A fitted model's guesses for known or invented materials (not calculations)

At the ML-HSE06 + SOC level, In0.875Al0.125P/ZnSe0.75Te0.25 on GaAs(110) (remark: this method failed a lab check) shows a VBM of In0.875Al0.125P relative to ZnSe0.75Te0.25 of 0.1 eV. At the ML-HSE06 + SOC level, InxGa1−xP (x = 0.5)/Si1−xGex (x = 0.59375) grown on Ge(110) (remark: this method failed a lab check) shows a VBM of In0.5Ga0.5P relative to Si0.40625Ge0.59375 of -0.7 eV.